Ga7AlAs8 (space group F-43m), Al_Ga–Ga_Al double antisite, charge: 0 by ML-r²SCAN+rVV10 => close anti-site pair energy -0.05 eV
Mn-doped Ag at 600 K by ML-r2SCAN => free energy of grain boundary segregation -0.01 eV